Estimates for ideal, clean interfaces

Compound	Functional	Remark	W_sep [J/m^2]
Bi2O2S(110) [Pnnm]/Ge(100) [Fd-3m]	estimated r2SCAN+rVV10	-	0.8
LaCuOS(001) [P4/nmm]/ZnS(110) [F-43m]	estimated r2SCAN+rVV10	-	0.8
Pm-3m Mg3NF3(100) on F-43m BeTe(100)	estimated r2SCAN+rVV10	-	1.5
HfRu(100) [Pm-3m]/Cu2CdGeTe4(001) [I-42m]	estimated r2SCAN+rVV10	this method failed a lab check: work of separation	2.8
CuTe(001) [Pmmn]/GaS(0001) [P63/mmc]	estimated r2SCAN+rVV10	this method failed a lab check: work of separation	0.3
Dy(0001) [P63/mmc]/K2PtS2(001) [Immm]	estimated r2SCAN+rVV10	this method failed a lab check: work of separation	0.9
YPd3(100) [Pm-3m]/Co2MnSi(111) [Fm-3m]	estimated r2SCAN+rVV10	-	3.7
AuSn(10-11) [P63/mmc]/BaNb7O9(001) [P4/mmm]	estimated r2SCAN+rVV10	-	1
ThNi2(0001) [P6/mmm]/Pb(100) [Fm-3m]	estimated r2SCAN+rVV10	-	2.4
Mg(0001) on GeO2(110) (rutile structure)	estimated r2SCAN+rVV10	this method failed a lab check: a work of adhesion's change between two substrates	1.7
ZnSiAs2(100) [I-42d]/Si(100) [Fd-3m]	estimated r2SCAN+rVV10	-	1.6
Pd(100) [Fm-3m]/Cs2O(10-14) [R-3m]	estimated r2SCAN+rVV10	this method failed a lab check: work of separation	1.1
CoAl(100) [Pm-3m]/ThRh3(110) [Pm-3m]	estimated r2SCAN+rVV10	-	5.2
Ag2SiO3(011) [P212121]/SrBi2O4(100) [C2/m]	estimated r2SCAN+rVV10	-	0.8
TiAl(101) [P4/mmm]/BaCu2O2(100) [I41/amd]	estimated r2SCAN+rVV10	this method failed a lab check: work of separation	2.1
Au(111) [Fm-3m]/Cu2ZnGeSe4(101) [I-42m]	estimated r2SCAN+rVV10	this method failed a lab check: work of separation	1.2